Estimates for ideal, clean interfaces

{"compound": "R-3m LiRhO2(0001) on R-3m MgAl2Se4(0001)", "method": "estimated r2SCAN+rVV10", "interface separation energy [J m⁻²]": 0.36}
{"compound": "orthorhombic Cr3C2(001) deposited on orthorhombic KCuO2(010)", "method": "estimated r2SCAN+rVV10", "remark": "this method failed a lab check: work of separation", "interface separation energy [J m⁻²]": 0.6}
{"compound": "P42/nmc ZrO2(001) on P4/nmm LaCuOSe(101)", "method": "estimated r2SCAN+rVV10", "interface separation energy [J m⁻²]": 0.66}
{"compound": "cubic HfW2(110) deposited on orthorhombic HfSi(110)", "method": "estimated r2SCAN+rVV10", "interface separation energy [J m⁻²]": 4.87}
{"compound": "cubic CoAl(110) deposited on tetragonal MnO2(110)", "method": "estimated r2SCAN+rVV10", "remark": "this method failed a lab check: work of separation", "interface separation energy [J m⁻²]": 2.4}
{"compound": "hexagonal NbN(10-10) deposited on tetragonal TiAlN2(001) [rock salt (100)]", "method": "estimated r2SCAN+rVV10", "interface separation energy [J m⁻²]": 4.25}
{"compound": "cubic LaPd3(100) deposited on cubic SnF3(100)", "method": "estimated r2SCAN+rVV10", "remark": "this method failed a lab check: work of separation", "interface separation energy [J m⁻²]": 2.8}
{"compound": "orthorhombic Pd3Te2(021) deposited on tetragonal YB4(100)", "method": "estimated r2SCAN+rVV10", "interface separation energy [J m⁻²]": 2.56}